These calculated values have been blurred a little, so none is exact

According to approximate HSE06, a single C atom replacing O next to one Ge atom in place of a host Al atom in α-Al2O3 (R-3c) (remark: C_O–Ge_Al(+4) may not be converged; the host may rearrange around C_O–Ge_Al(+4)) has a binding energy of the +4 complex of -0.89 eV.
According to approximate HSE06, a complex of an Al_Hf substitution and substitutional Ti on the Hf sublattice in ferroelectric orthorhombic HfO2 has a pair binding energy at total charge -2 of -0.06 eV.